Machine-learning estimates for real and hypothetical materials.

compound, symmetry, method, remark, ω_max(Γ) [1/cm]
Sr5Al6In4Te20, C2, ML-r2SCAN+rVV10, without LO-TO splitting, 354
ordered ZrTe0.5S1.5, P-3m1, ML-r2SCAN+rVV10, without LO-TO splitting, 330